Machine-learning estimates for known or invented materials

At the ML-r2SCAN with HSE06 band edges level, Tb incorporated on the Ba sublattice (Tb_{Ba}) in BaN10Si7 (Pc) (in the growth that favours it most) (remark: further charges may be stable) shows an E_form (E_F at midgap) of 1.76 eV.

At the ML-r2SCAN+rVV10 level, InO5SiTb (C2/c) shows a hole eff. mass of 2.89 m_0.